# Learned estimates of DFT results for real and hypothetical materials (not first-principles results)

As1 Ca1 Mg1 P1 Sr1 (Cmc2_1) by ML-r2SCAN+rVV10 -> shear modulus 33 GPa
Bi2 S9 Sn4 (C2/m) by ML-r2SCAN+rVV10 -> mean lattice thermal conductivity with one isotope of each element at 300 K by the Boltzmann equation in r2SCAN 0.9 W/(m K)
amorphous B53Si26Ti21 oxide by ML-r2SCAN (remark: a learned potential made the glass) -> static dielectric constant 5.5
Al1 Co1 O6 Y2 (R-3) by ML-r2SCAN+U -> mean electron mass 2.0 electron masses